These calculated values have been blurred a little, so none is exact

1. 4H-SiC in P63mc, N on C's site next to O on C's site: approximate HSE06 binding energy (energy cost of separating the pair) for neutral pair from neutral constituents 0.56 eV